## CsNaWO4·2H2O (P212121), (101) surface, from the bulk band edges
ML-HSE06 results
ionization potential (IP): 7.28 eV

## amorphous Sb36Se61S3 (at.%)
ML-r2SCAN+rVV10 results
remark: a learned potential made the glass
Young's modulus (Y): 20.1 GPa

## Ga2AsP(001) with a Mo3Ge overlayer
ML-r²SCAN results
interfacial energy σ: 1.25 J m-2

## ordered Al0.5Ga0.5CrF6 (11-2) surface (Cm, #8), from the bulk band edges
ML-HSE06 results
ionization potential (IP): 10.39 eV

## Th2Au3V4Ge2 (130) surface (Cmmm, #65)
ML-r²SCAN results
workfunction: 3.81 eV

## Mn6OTc2 (P-31m)
ML-r²SCAN results
electrical resistivity at 300 K: 88 μΩ cm

## Ga0.625In0.375P–GaAs0.0625P0.75Sb0.1875 heterointerface, strained to Si (001)
ML-HSE06 with spin–orbit coupling results
remark: this method failed a lab check
conduction band lineup (GaAs0.0625P0.75Sb0.1875 measured from In0.375Ga0.625P): 0.04 eV

## film of tetragonal Ba2CaWO6(112) on hexagonal WSe2(0001), coincidence cell 2
ML-r2SCAN+rVV10 with HSE06 band edges results
valence band lineup (Ba2CaWO6 measured from WSe2): -1.95 eV

## Zn4GeAl (P-1, #2)
ML-r²SCAN results
predicted electronic band gap: 0.00 eV

## a-B0.9Sc0.1O2.06N0.23 on GaN
ML-r2SCAN with hybrid band edges results
remark: a learned potential made the glass; this method failed a lab check
conduction band lineup (B0.9Sc0.1O2.06N0.23 measured from GaN): 3.74 eV

## Cu(100)/SnO monolayer contact
ML-r2SCAN+rVV10 with HSE06 band edges results
remark: this method failed a lab check
electron Schottky barrier: 1.59 eV

## hcp Er(0001) on cubic ZnS(110), coincidence cell 2
ML-r2SCAN+rVV10 with HSE06 band edges results
remark: this method failed a lab check; 4f levels left out
electron Schottky barrier: 0.96 eV